ML estimates (not calculations)

ML-r2SCAN+rVV10 gives AlTiON glass (36.4 at.% Al, 3.6 at.% Ti, 56.4 at.% O and 3.6 at.% N) (remark: a learned potential made the glass) a mean bond length of 1.829 Å.